Values estimated by a neural network for materials that may not exist (not first-principles results):

- orthorhombic KNdCl₄ (No. 57): ML-r2SCAN+rVV10 effective hole mass 3.09 m₀
- monoclinic Ba₆PTe₂I₃ (No. 12): ML-HSE06 hybrid DFT predicted E_gap 0.00 eV
- stack with a mixed oxide of magnesium (75%) and yttrium (25%) between amorphous SiO₂ and amorphous HfO₂: ML-r2SCAN meta-GGA (remark: a learned potential made the glass; this method failed a lab check; the HfO2 is largely crystalline) Vt shift -0.366 V
- Rb8SF6 (R-3): ML-r2SCAN meta-GGA effective hole mass 16.7 m₀
- P21/m ZrTe3(001) on P-6m2 GaSe(0001): ML-r2SCAN+rVV10 (remark: this method failed a lab check) work of separation 0.27 J m-2
- monoclinic C₄Al₅ (No. 8): ML-r2SCAN meta-GGA predicted E_gap 0.00 eV
- monoclinic Zn₂Hf₂C₃ (No. 12), C vacancy diffusion, path: the easiest: ML-r2SCAN on a learned potential's paths migration energy barrier 2.60 eV
- LaPdIn6 (P4/mmm): ML-r2SCAN meta-GGA plasma energy ħω_p 4.32 eV
- C15H11IO2S (P-1): ML-r2SCAN+rVV10 E_form -0.05 eV atom⁻¹
- monoclinic PbVO₃ (No. 11): ML-r2SCAN+U (remark: without LO-TO splitting) top zone-centre optical mode 862 cm-1
- ML MoSe₂/VTe₂ interface: ML-r2SCAN+rVV10 ideal work of separation (unrelaxed) 0.30 J m-2
- tetragonal CrPd₅Bi (No. 123): ML-r2SCAN meta-GGA E_form -0.19 eV atom⁻¹